Machine-learning estimates, not calculations

- β-FeSi2(010) grown on tetragonal SmSF(001): ML-estimated r2SCAN+rVV10 work of interfacial separation 0.95 J/m^2
- P-6m2 ZrTe(11-20) on Fddd TiSi2(010): ML-estimated r2SCAN+rVV10 work of interfacial separation 1.94 J/m^2
- hexagonal Hf(0001) grown on cubic Laves phase YPt2(100): ML-estimated r2SCAN+rVV10 work of interfacial separation 4.07 J/m^2
- orthorhombic Pd3S(110) grown on hexagonal Nb3Te4(10-10): ML-estimated r2SCAN+rVV10 work of interfacial separation 1.99 J/m^2
- TiO2(112) (I41/amd) grown on orthorhombic Sr2Sn(001): ML-estimated r2SCAN+rVV10 work of interfacial separation 1.1 J/m^2
- monoclinic Ba2Bi2O5(100) grown on chalcopyrite-type CuPN2(110): ML-estimated r2SCAN+rVV10 work of interfacial separation 1.73 J/m^2
- rhombohedral NaLuS2(10-14) grown on tetragonal Pb2ZrTiO6(110) [perovskite (100)]: ML-estimated r2SCAN+rVV10 work of interfacial separation 1.56 J/m^2
- Pm-3m HfIr3(100) on P63/mmc TaS2(0001): ML-estimated r2SCAN+rVV10 work of interfacial separation 2.8 J/m^2
- Na(110) in contact with Nb2C(01−11) (anti-CdI2 structure): ML-estimated r2SCAN+rVV10 (remark: this method has passed no lab check, and failed one on pairs that react) work of separation (WoS) 1.24 J/m^2
- TiSi2(010) (Cmcm) grown on tetragonal La2O2Te(102): ML-estimated r2SCAN+rVV10 (remark: this method failed a lab check: work of separation) work of interfacial separation 1.17 J/m^2
- monoclinic Co2Al9(001) grown on tetragonal V8N(100): ML-estimated r2SCAN+rVV10 work of interfacial separation 4.5 J/m^2
- AgMg(110) in contact with Ta-terminated Ta2N(0001) (ε-Fe2N structure): ML-estimated r2SCAN+rVV10 (remark: this method has passed no lab check, and failed one on pairs that react) work of separation (WoS) 3.06 J/m^2